Machine-learning estimates, not calculations

Task: estimate the ML-estimated r2SCAN result for Be interstitial in the 0 charge state in SiC (P63mc) (4H).
Answer: diffusion barrier 1.53 eV

Q: What does ML-predicted HSE06 give for the nearest-neighbour configuration of the In-on-Hf substitution and the C_i defect in monoclinic HfO2?
A: The binding energy associated with In_Hf(-1) + C_i(+4) → In_Hf–C_i(+3) is 1.46 eV.